Surrogate-model predictions

| Compound | Space group | Case | Functional | Remark | Result |
|---|---|---|---|---|---|
| zincite (OZn) | - | H_i–Ta_Zn | estimated HSE06 | shallow levels aren't counted | transition level above valence band (+2/0) 2.45 eV |
| monoclinic O2Zr | P2_1/c | K_i–Ga_Zr | surrogate HSE06 | shallow levels aren't counted | transition level above valence band (+2/+1) 0.37 eV |
| HfZrO4 | Pc | N on O's site next to a vacancy of Zr, an ordered alloy | ML-HSE06 | shallow levels aren't counted | transition level above valence band (-1/-3) 2.99 eV |
| hexagonal GeO2 | - | Te_O–Ba_Ge | ML-predicted HSE06 | shallow levels aren't counted | transition level above valence band (+1/0) 2.46 eV |
| HfO2 | Pca21 | Lu on Hf's site next to Nb on Hf's site | ML-HSE06 | shallow levels aren't counted | transition level above valence band (-4/-5) 5.96 eV |
| alpha-quartz O2Si | - | Cu_i–Be_i | surrogate HSE06 | shallow levels aren't counted | transition level above valence band (+3/+1) 3.08 eV |
| alpha-Al2O3 | - | C_O–As_O | ML-estimated HSE06 | shallow levels aren't counted | transition level above valence band (+2/+1) 2.8 eV |
| monoclinic GaInO4Zn | P2/m | V_Zn–La_In, an ordered alloy | ML-HSE06 | shallow levels aren't counted | transition level above valence band (+1/-2) 1.23 eV |
| diamond cubic Si | Fd-3m | interstitial Cl next to interstitial F | estimated HSE06 | shallow levels aren't counted | transition level above valence band (+2/0) 0.22 eV |
| wurtzite GaN | P6_3mc | F_i–Ag_Ga | ML-predicted HSE06 | shallow levels aren't counted | transition level above valence band (-1/-2) 1.64 eV |
| 2H-MoS2 | - | O_S–Hf_Mo | estimated HSE06 | shallow levels aren't counted | transition level above valence band (-1/-2) 0.67 eV |
| zinc-blende InP | F-43m | Hf on In's site next to O on P's site | ML-HSE06 | shallow levels aren't counted | transition level above valence band (+1/0) 0.97 eV |
| monoclinic Ga2O3 | - | Co_i–Cl_i | surrogate HSE06 | shallow levels aren't counted | transition level above valence band (+3/+2) 1.91 eV |
| zinc-blende AlAs | - | Mo_Al–Ca_Al | ML-predicted HSE06 | shallow levels aren't counted | transition level above valence band (+1/0) 0.68 eV |
| 2H-Se2W | P6_3/mmc | P_Se–Al_W | surrogate HSE06 | shallow levels aren't counted | transition level above valence band (-1/-2) 0.79 eV |
| β-N4Si3 | P6_3/m | Sb_Si–C_Si | ML-HSE06 | shallow levels aren't counted | transition level above valence band (-1/-3) 4.41 eV |
| 4H-SiC | P63mc | Ti on Si's site next to interstitial Cl | surrogate HSE06 | shallow levels aren't counted | transition level above valence band (+1/0) 2.35 eV |
| A-La2O3 | - | Si_La–Ni_La | ML-HSE06 | shallow levels aren't counted | transition level above valence band (0/-1) 4.05 eV |
| 2H-WS2 | P63/mmc | Cl on S's site next to La on W's site | surrogate HSE06 | shallow levels aren't counted | transition level above valence band (0/-1) 0.53 eV |
| HfSiO4 | I41/amd | Re on Hf's site next to interstitial H | estimated HSE06 | shallow levels aren't counted | transition level above valence band (+3/+2) 1.9 eV |
| w-AlN | - | Zr_Al–As_N | ML-predicted HSE06 | shallow levels aren't counted | transition level above valence band (+4/+3) 0.14 eV |
| h-BN | P63/mmc | Si on B's site next to Ti on B's site | ML-predicted HSE06 | shallow levels aren't counted | transition level above valence band (-1/-2) 5.33 eV |
| tetragonal SrTiO3 | I4/mcm | interstitial Co next to interstitial N | ML-estimated HSE06 | shallow levels aren't counted | transition level above valence band (+2/+1) 2.1 eV |
| bixbyite In2O3 | Ia-3 | Te_O–Nb_In | ML-estimated HSE06 | shallow levels aren't counted | transition level above valence band (+4/+2) 0.76 eV |
| bromellite (BeO) | - | Na_Be–Li_Be | ML-estimated HSE06 | shallow levels aren't counted | transition level above valence band (-1/-2) 2.18 eV |
| zinc-blende GaP | F-43m | H_i–Fe_i | estimated HSE06 | shallow levels aren't counted | transition level above valence band (0/-1) 1.81 eV |
| diamond (C) | - | Zn_C–Si_C | ML-estimated HSE06 | shallow levels aren't counted | transition level above valence band (+1/0) 0.11 eV |
| alpha-CaF2 | - | Re_Ca–Al_Ca | ML-estimated HSE06 | shallow levels aren't counted | transition level above valence band (+1/0) 7.45 eV |
| rhombohedral AlLaO3 | - | Ta_Al–Be_Al | ML-estimated HSE06 | shallow levels aren't counted | transition level above valence band (0/-1) 5.01 eV |
| diamond-cubic Ge | Fd-3m | Co on Ge's site next to P on Ge's site | surrogate HSE06 | shallow levels aren't counted | transition level above valence band (+1/0) 0.08 eV |